Estimated by a model fitted to DFT

{"compound": "I4/mcm Ta2Ni(101) on R-3c TeO3(01-12)", "method": "surrogate r2SCAN+rVV10", "remark": "this method failed a lab check: work of separation", "work of separation [J/m²]": 8.32}
{"compound": "Cu2SnTe3 (121) (Imm2)/AgInSe2 (101) (I-42d) interface", "method": "surrogate r2SCAN+rVV10", "remark": "this method failed a lab check: work of separation", "work of separation [J/m²]": 0.55}